melt-quenched amorphous Ta₀.₈₂Ge₀.₁Ti₀.₀₈O₂.₄₁
functional: ML-r²SCAN
remark: a learned potential made the glass
static dielectric constant: 18

melt-quenched amorphous Te₀.₅₈Ti₀.₂₁Ge₀.₂₁O₂
functional: ML-r²SCAN
remark: a learned potential made the glass
static dielectric constant: 18

melt-quenched amorphous silicon-nitrogen-hydrogen (80 at.% Si, 13 at.% N and 7 at.% H, 2.672 g/cc)
functional: ML-r²SCAN
remark: a learned potential made the glass
static dielectric constant: 18

amorphous Si55K28P13Na4 oxide
functional: ML-r²SCAN
remark: a learned potential made the glass
static dielectric constant: 5.4

amorphous Sn81Ta13Hf6 oxide
functional: ML-r²SCAN
remark: a learned potential made the glass
static dielectric constant: 15

melt-quenched amorphous Lu₀.₆₁Sc₀.₂₄Hf₀.₁₅O₁.₅₇
functional: ML-r²SCAN
remark: a learned potential made the glass
static dielectric constant: 17

melt-quenched amorphous Zn₀.₂₂As₀.₃Te₀.₄₈
functional: ML-r²SCAN
remark: a learned potential made the glass
static dielectric constant: 20

amorphous Si50Li35Hf15 oxide
functional: ML-r²SCAN
remark: a learned potential made the glass
static dielectric constant: 7.3

melt-quenched amorphous Sn₀.₃₈Ge₀.₃₂Ga₀.₂₁W₀.₀₉O₁.₉₈
functional: ML-r²SCAN
remark: a learned potential made the glass
static dielectric constant: 11

melt-quenched amorphous Zn₀.₃₉Sn₀.₃₇Ga₀.₂₂In₀.₀₂O₁.₄₉
functional: ML-r²SCAN
remark: a learned potential made the glass
static dielectric constant: 14

melt-quenched amorphous Hf₀.₃₆Al₀.₃₆Ti₀.₂₈O₁.₈₂
functional: ML-r²SCAN
remark: a learned potential made the glass
static dielectric constant: 17

melt-quenched amorphous Sn₀.₄₃Sr₀.₂₈Zn₀.₁₉Zr₀.₁O₁.₅₃
functional: ML-r²SCAN
remark: a learned potential made the glass
static dielectric constant: 15

amorphous Ta18Se62S13Nb7
functional: ML-r²SCAN
remark: a learned potential made the glass
static dielectric constant: 14

melt-quenched amorphous Na₀.₇₂Al₀.₂₈O₀.₇₈
functional: ML-r²SCAN
remark: a learned potential made the glass
static dielectric constant: 8

melt-quenched amorphous Hf₀.₅₄Y₀.₃₅Sn₀.₁₁O₁.₈₂
functional: ML-r²SCAN
remark: a learned potential made the glass
static dielectric constant: 19

melt-quenched amorphous Si₀.₆₄La₀.₃Ca₀.₀₆O₁.₇₉
functional: ML-r²SCAN
remark: a learned potential made the glass
static dielectric constant: 10